PbTiO3/BiSc0.75Al0.25O3 on Ba0.5Pb0.5TiO3(001) was studied in an ML model of a dielectric-dependent hybrid + SOC (remark: this method failed a lab check), where its electron barrier from the first layer into the second equals 0.87 eV.
Sr0.5Pb0.5SnO3/BiAlO3 on LaAl0.5Y0.5O3(001) was studied in an ML model of a dielectric-dependent hybrid + SOC (remark: this method failed a lab check), where its electron barrier from the first layer into the second equals -0.50 eV.
Within an ML model of a dielectric-dependent hybrid + SOC, NaTaO3/Pb0.5Ba0.5TiO3 on K0.5Ag0.5Ta0.75Sb0.25O3(001) (remark: this method failed a lab check) is found to have an electron barrier from the first layer into the second of -0.55 eV.
Within an ML model of a dielectric-dependent hybrid + SOC, β-Ga1.75In0.25O3/β-Al0.25In0.5Ga1.25O3 on β-AlGaO3(−201) (remark: this method failed a lab check) is found to have an electron barrier from the first layer into the second of -0.04 eV.
Within an ML model of a dielectric-dependent hybrid + SOC, β-Al0.25In0.25Ga1.5O3/β-In0.5Al1.5O3 on β-Al1.5In0.5O3(001) (remark: this method failed a lab check) is found to have an electron barrier from the first layer into the second of 0.78 eV.
Within an ML model of a dielectric-dependent hybrid + SOC, β-AlGa0.75In0.25O3/β-AlGaO3 on β-Al0.5Ga1.5O3(001) (remark: this method failed a lab check) is found to have an electron barrier from the first layer into the second of 0.41 eV.
Within an ML model of a dielectric-dependent hybrid + SOC, β-In0.5Al1.5O3/β-AlGaO3 on β-Al0.25In0.25Ga1.5O3(010) (remark: this method failed a lab check) is found to have an electron barrier from the first layer into the second of 0.22 eV.
SrGeO3/NaSbO3 on Ba0.5Ca0.5TiO3(001) was studied in an ML model of a dielectric-dependent hybrid + SOC (remark: this method failed a lab check), where its electron barrier from the first layer into the second equals 0.15 eV.
SrTiO3/CaHfO3 on NaSbO3(001) was studied in an ML model of a dielectric-dependent hybrid + SOC (remark: this method failed a lab check), where its electron barrier from the first layer into the second equals 2.63 eV.
Within an ML model of a dielectric-dependent hybrid + SOC, NaNb0.5Sb0.5O3/Na0.5Ag0.5TaO3 on BaTiO3(001) (remark: this method failed a lab check) is found to have an electron barrier from the first layer into the second of -0.02 eV.
PbGe0.5Zr0.5O3/CaSnO3 on KNbO3(001) was studied in an ML model of a dielectric-dependent hybrid + SOC (remark: this method failed a lab check), where its electron barrier from the first layer into the second equals 0.18 eV.
β-Al0.5In0.25Ga1.25O3/β-Ga1.25Al0.75O3 on β-Al1.25In0.25Ga0.5O3(−201) was studied in an ML model of a dielectric-dependent hybrid + SOC (remark: this method failed a lab check), where its electron barrier from the first layer into the second equals 0.34 eV.
Y0.5Bi0.5ScO3/BaHf0.25Ti0.75O3 on LaGa0.5Sc0.5O3(001) was studied in an ML model of a dielectric-dependent hybrid + SOC (remark: this method failed a lab check), where its electron barrier from the first layer into the second equals -1.68 eV.
β-Al0.25In0.5Ga1.25O3/β-Al0.75Ga1.25O3 on β-Ga2O3(−201) was studied in an ML model of a dielectric-dependent hybrid + SOC (remark: this method failed a lab check), where its electron barrier from the first layer into the second equals 0.63 eV.
Within an ML model of a dielectric-dependent hybrid + SOC, Na0.5K0.5NbO3/PbTiO3 on LSAT(001) (remark: this method failed a lab check) is found to have an electron barrier from the first layer into the second of 0.45 eV.
Within an ML model of a dielectric-dependent hybrid + SOC, β-In0.5Al1.5O3/β-Ga1.25Al0.75O3 on β-Al0.25In0.25Ga1.5O3(010) (remark: this method failed a lab check) is found to have an electron barrier from the first layer into the second of -0.08 eV.